Machine-learning estimates, not calculations

Fd-3m YPt2(100) on Fd-3m LaPt2(100) by ML-r2SCAN+rVV10 => work of interfacial separation 3.96 J m⁻²
Pnma Ni2Ge(001) on P-421c Pd4S(100) by ML-r2SCAN+rVV10 => work of interfacial separation 3.61 J m⁻²
Ni₂B(101) grown on YPt₃(110) by ML-r2SCAN+rVV10 => work of interfacial separation 4.09 J m⁻²
AlB2-type YSi₂(101̄0) grown on Sr₂Nb₅O₉(001) by ML-r2SCAN+rVV10 => work of interfacial separation 1.39 J m⁻²
I41/amd Mo2N(001) on Fm-3m PbSe(110) by ML-r2SCAN+rVV10 (remark: this method failed a lab check: work of separation) => work of interfacial separation 1.56 J m⁻²
P63/mmc LaSeF(10-10) on Fm-3m CaSe(100) by ML-r2SCAN+rVV10 => work of interfacial separation 0.68 J m⁻²
Na(110) on C-ended W2C(110) (ζ-Fe2N structure) by ML-r2SCAN+rVV10 (remark: this method has passed no lab check, and failed one on pairs that react) => work of separation (WoS) 1.46 J m⁻²
Pm-3m AuZn(110) on Pnma PdSi(111) by ML-r2SCAN+rVV10 => work of interfacial separation 2.43 J m⁻²
IrO₂(100) grown on TiH₂(112) by ML-r2SCAN+rVV10 => work of interfacial separation 4.77 J m⁻²
YB₁₂(111) grown on SrCaSn(100) by ML-r2SCAN+rVV10 (remark: this method failed a lab check: work of separation) => work of interfacial separation 1.66 J m⁻²
ZnGa₂O₄(100) grown on RbMnF₃(100) by ML-r2SCAN+rVV10 => work of interfacial separation 1.48 J m⁻²
Cu(111) coating on Y₂SiO₅(1̄11) by ML-r2SCAN+rVV10 (remark: this method failed a lab check: a work of adhesion's change between two substrates) => work of separation (WoS) 1.16 J m⁻²